# Machine-learning estimates for possibly hypothetical materials (not calculations)

RbH (rubidium hydride) (space group Fm-3m), Cu interstitial defect by ML-hybrid DFT (HSE06) (remark: further charges may be stable) => trap level E_t − E_v (0/-) 4.03 eV
TiTe (titanium(II) telluride) (space group P6_3/mmc), (0001) face by ML-DFT (r2SCAN) => workfunction 4.40 eV
Ca2Pd3P4 (space group P-4m2) by ML-DFT (r2SCAN) => ΔE_f -0.88 eV per atom
amorphous Zn63Sn29In8 oxide by ML-r2SCAN+rVV10 (remark: a learned potential made the glass) => formation energy per atom (E_form) -1.65 eV per atom
Ca2W2O7 (space group I4_1/a) by ML-DFT (r2SCAN) => G 78 GPa
1L-ZrNCl on a HfSiS electrode by ML-r2SCAN+rVV10 => rigid work of separation 0.24 J/m2
bilayer RhTeCl by ML-r2SCAN+rVV10 (remark: this method failed a lab check) => work of separation 0.290 J/m2
Pt (platinum), isolated Mo impurity by ML-DFT (r2SCAN) => dissolution energy from the elemental solute -1.81 eV
glassy Si0.56Mg0.44O1.56 by an ML model of a learned potential => ρ_mass 2.54 g/cm³
ZnHf6N3 (space group P2_1/m) by ML-r2SCAN+rVV10 => intraband plasma frequency 2.32 eV
Ni(001) on SrMoO4(112) (scheelite structure) by ML-r2SCAN+rVV10 with HSE06 band edges => φ_Bn 0.99 eV
BiInS3 (space group Pnma), Mg on In's site, in the growth that favours it most by ML-r2SCAN+rVV10 with HSE06 band edges (remark: further charges may be stable) => defect formation energy with E_F halfway between the VBM and CBM 0.41 eV